Approximate values from a learned model for real and hypothetical materials (not first-principles results)

[ML-r2SCAN+rVV10 with HSE06 band edges] Rb2Li4TePdSe2S (space group P-1, triclinic), iron substitutional on rubidium (remark: further charges may be stable): acceptor level (0/−) above E_v = 1.86 eV
[ML-r2SCAN+rVV10 with HSE06 band edges] Zr3Sn2Se8 (space group C2/m, monoclinic), aluminum substitutional on zirconium (remark: further charges may be stable): acceptor level (0/−) above E_v = 0.00 eV
[ML-DD-RSH-CAM] germanium(IV) sulfide (space group P42/nmc, tetragonal), arsenic substitutional on germanium (remark: further charges may be stable): acceptor level (0/−) above E_v = 1.78 eV
[ML-HSE06 hybrid DFT] BaYLiTe3 (space group Cmcm), Ba on Y's site (remark: further charges may be stable): acceptor level (0/−) above E_v = 0.06 eV
[ML-HSE06 hybrid DFT] Ta2NbO8 (space group P-1, triclinic), tantalum-site vacancy (remark: further charges may be stable): acceptor level (0/−) above E_v = 1.52 eV
[ML-HSE06 hybrid DFT] YMoN3 (space group C2/c), interstitial N (remark: further charges may be stable): acceptor level (0/−) above E_v = 2.00 eV
[ML-r2SCAN with HSE06 band edges] La2YInTe6 (space group Cmc21, orthorhombic), interstitial hydrogen (remark: further charges may be stable): acceptor level (0/−) above E_v = 0.74 eV
[ML-r2SCAN with HSE06 band edges] Lu2ZrO5 (space group Cmcm, orthorhombic), molybdenum substitutional on zirconium (remark: further charges may be stable): acceptor level (0/−) above E_v = 4.49 eV
[ML-HSE06 hybrid DFT] copper thiocyanate (space group R3m, rhombohedral), interstitial hydrogen (remark: further charges may be stable): acceptor level (0/−) above E_v = 1.03 eV
[ML-r2SCAN with HSE06 band edges] tetragonal diarsenic pentoxide, germanium substitutional on arsenic (remark: further charges may be stable): acceptor level (0/−) above E_v = 1.41 eV
[ML-HSE06 hybrid DFT] ordered GaSb0.75As0.25 (space group I-42m, tetragonal), aluminum substitutional on gallium (remark: further charges may be stable): acceptor level (0/−) above E_v = 1.25 eV
[ML-HSE06 hybrid DFT] silicon nitride (space group P31c, trigonal), phosphorus substitutional on silicon (remark: further charges may be stable): acceptor level (0/−) above E_v = 4.49 eV
[ML-r2SCAN with HSE06 band edges] Ba3ZrSn2O9 (space group P-3m1), Cl on O's site (remark: further charges may be stable): acceptor level (0/−) above E_v = 4.24 eV
[ML-HSE06 hybrid DFT] strontium carbonate (space group Pnma, orthorhombic), nitrogen substitutional on oxygen (remark: further charges may be stable): acceptor level (0/−) above E_v = 3.10 eV
[ML-HSE06 hybrid DFT] TlCu2PSe3 (space group P213, cubic), nitrogen substitutional on selenium (remark: further charges may be stable): acceptor level (0/−) above E_v = 0.18 eV
[ML-HSE06 hybrid DFT] BaAgP (space group P63/mmc, hexagonal), silver-site vacancy (remark: further charges may be stable): acceptor level (0/−) above E_v = 0.00 eV